Approximate values from a learned model for real and hypothetical materials (not first-principles results)

| crystal | functional | remark | p-SBH [eV] |
|---|---|---|---|
| LaB₆ contact on AlN (0001̄) | ML-r2SCAN with HSE06 band edges | this method failed a lab check | 2.96 |
| Hf₅Si₃ contact on F-terminated diamond (001) | ML-r2SCAN with HSE06 band edges | this method failed a lab check | 4.58 |